Surrogate-model predictions

crystal; space group; system; functional; remark; result
quartz (SiO2); P3221; nearest-neighbor pair of interstitial K and interstitial H; ML-predicted HSE06; -; charge-conserving binding energy for H_i(+1) + K_i(+1) → H_i–K_i(+2) -0.99 eV
wurtzite AlN; -; complex of Mg substituting for Al and substitutional Sn on the Al sublattice; surrogate HSE06; shallow levels aren't counted; transition level below conduction band (0/-2) 0.64 eV
HfZrO4; Pc; nearest-neighbour configuration of Zn occupying one Hf site and Ag at a site normally held by Zr, an ordered alloy; ML-HSE06; shallow levels aren't counted; ε(-4/-5) measured down from the conduction band edge 3.28 eV
zinc-blende GaAs; -; Cu_Ga substitution paired with substitutional fluorine on the arsenic sublattice; estimated HSE06; -; binding energy for Cu_Ga(-2) + F_As(0) → Cu_Ga–F_As(-2) 0.82 eV
theta-Al2O3; -; complex of a Hf_Al substitution and a Cu interstitial; surrogate HSE06; shallow levels aren't counted; transition level above valence band (+3/+2) 1.51 eV
zinc-blende ZnSe; -; nearest-neighbor pair of a V_Se vacancy and a Na atom occupying a Zn site; ML-predicted HSE06; -; binding energy (positive if they attract) (Fermi level at mid-gap) 1.22 eV
molybdenite (MoS2); P63/mmc; nearest-neighbor pair of an oxygen interstitial and a F_S substitution; ML-predicted HSE06; -; binding energy (positive if they attract) (F_S(0) + O_i(0) → F_S–O_i(0)) 0.51 eV
monoclinic HfO2; P21/c; H_i-K_i pair; estimated HSE06; -; charge-conserving binding energy for H_i(+1) + K_i(+1) → H_i–K_i(+2) -0.07 eV
SiGe, ordered as zinc blende (the real alloy is random); -; arsenic substituting for germanium next to selenium on the silicon site; ML-estimated HSE06; shallow levels aren't counted; charge transition level (+1/0) below the conduction band minimum 0.18 eV
monoclinic ZrO2; -; F_O substitutional defect next to substitutional Sn on the Zr site; ML-predicted HSE06; -; binding energy (positive if they attract) (F_O(+1) + Sn_Zr(-2) → F_O–Sn_Zr(-1)) 0.71 eV
In0.5Ga0.5As, with In and Ga in alternate (001) planes (the real alloy is mostly random); -; first-neighbour pair formed by the Ti_Ga substitutional defect and the N_As substitutional defect; ML-predicted HSE06; shallow levels aren't counted; transition level below conduction band (+1/-1) 0.04 eV
Ge-I; -; F on Ge's site next to interstitial Li; ML-HSE06; -; complex binding energy for total charge 0 1.13 eV